Machine-learning estimates for real and hypothetical materials (not first-principles results):

| Crystal | Space group | Method | Reflectance (650 nm) [%] |
|---|---|---|---|
| ZrZnGa | P-62m | ML-r²SCAN | 52.5 |
| Ag5ZnSb | P4/mmm | ML-r²SCAN | 80.8 |
| Ti5N6 | P3 | ML-r²SCAN | 29.6 |
| BaNi2As3 | Pca21 | ML-r²SCAN | 51.1 |
| Ta2PdGe3 | P63/mmc | ML-r²SCAN | 52.5 |
| Y2Au5Al8Si2 | Cmmm | ML-r²SCAN | 57.5 |
| MgNi2Pd | Pmmn | ML-r²SCAN | 63.7 |
| RuIrZn | I4mm | ML-r²SCAN | 62.4 |
| Ca2MgSn2 | P4/mbm | ML-r²SCAN | 47.4 |
| Mg3Pd2PtIn3 | P-62m | ML-r²SCAN | 74.0 |
| Au6ZnAl5 | P3m1 | ML-r²SCAN | 69.5 |
| Y2CuP | P42/nmc | ML-r²SCAN | 35.1 |